A fitted model's guesses (not first-principles results):

According to an ML model of a learned potential, non-crystalline Ge4Se72Si24 has a mass density of 3.25 g/cm³.
According to ML-r2SCAN+rVV10, non-crystalline Ga2O3/SrO-doped HfO2 (11.1 mol% Ga2O3 and 10 mol% SrO) (remark: a learned potential made the glass) has a mass density of 8.22 g/cm³.
According to ML-DFT-r2SCAN, orthorhombic Al2GaHf2 [#65] has a Drude plasma energy ħΩ_p of 3.91 eV.
At the ML-r2SCAN with HSE06's shift level, amorphous Si23In12Te65 (remark: a learned potential made the glass; this method failed a lab check) shows a predicted Tauc gap of 1.10 eV.
According to ML-r2SCAN with HSE06 band edges, the Y5Ge3–GaAs(110) interface (remark: this method failed a lab check) has an electron injection barrier of 0.44 eV.
At the ML-r2SCAN+rVV10 with HSE06 band edges level, WSe2 monolayer in contact with Ni(111) (remark: this method failed a lab check) shows an electron injection barrier of 0.83 eV.
At the ML-DFT-r2SCAN level, Y4CO2N [I4/mmm] shows an enthalpy of formation of -2.32 eV atom⁻¹.
At the ML-r2SCAN+rVV10 level, I4/mmm Mn3Ga(001) on R-3c Al2O3(0001) (remark: this method failed a lab check) shows a W_sep of 1.59 J/m^2.
At the ML-DFT-HSE06 level, BaYO(BO3) [C2] shows a predicted band gap of 5.54 eV.
According to ML-r2SCAN+rVV10 with HSE06 band edges, P-3m1 Ag2F(01-11) on Fm-3m CaO(100), fit 2 (remark: this method failed a lab check) has an electron injection barrier of 3.48 eV.
At the ML-DFT-r2SCAN level, cubic AlF6KRb2 [#225] shows an effective hole mass of 11.8 m_0.
According to ML-DFT-r2SCAN, a-Al2O3 covered by Pt3Sr (remark: a learned potential made the glass) has a work per unit area to separate the interface without relaxation of 1.54 J/m^2.
According to ML-r2SCAN with HSE06 band edges, Ni on Sn's site in Zn2SnSiP4 [I-4] (remark: further charges may be stable) has a transition level ε(0/-) measured from the VBM of 0.58 eV.
At the ML-DFT-r2SCAN level, Al in Ir at 600 K shows a free energy of grain boundary segregation of -0.24 eV.
At the ML model of a learned potential level, amorphous Si75Ta25 oxynitride with 40% N shows a mass density of 4.10 g/cm³.
At the ML model of a dielectric-dependent hybrid + SOC level, a K0.5Ag0.5NbO3/KTaO3 heterostructure on PbZr0.25Ti0.75O3(001) (remark: this method failed a lab check) shows a conduction-band edge of the second layer above that of the first layer of 0.59 eV.
At the ML-DFT-r2SCAN level, the tetragonal AuCo3Sc4 (100) surface [#123] shows a work function Φ of 3.75 eV.
According to ML-DFT-r2SCAN, monoclinic NaPSSe [#6] has an electronic contribution to the dielectric constant from r2SCAN of 6.38.
At the ML-DFT-r2SCAN level, a-B4Co5Fe85Zr6 (remark: a learned potential made the glass) shows a mass density of 7.58 g/cm³.
At the ML-DFT-r2SCAN level, rhombohedral Ga6MoO12 [#148] shows a shear elastic modulus of 83 GPa.
According to ML-DFT-r2SCAN, tetragonal InRh2SbTa2 [#122] has an effective mass of electrons of 0.42 m_0.
According to ML-DFT-r2SCAN, largely disordered Zn3Zr on amorphous HfO2 with 2 O/nm² between them (remark: a learned potential made the glass) has a work per unit area to separate the interface without relaxation of 3.33 J/m^2.
According to ML-r2SCAN+rVV10 with HSE06 band edges, the MgS(100) [Fm-3m]/TiO2(112) [I41/amd] heterojunction, fit 2 has a valence-band edge of the film above that of the substrate of 2.14 eV.
At the ML-DFT-r2SCAN level, non-crystalline Ta2O5-TiO2-SiO2 (38 mol% TiO2 and 21.1 mol% SiO2, balance Ta2O5) (remark: a learned potential made the glass) shows a predicted band gap (tail states included) of 3.29 eV.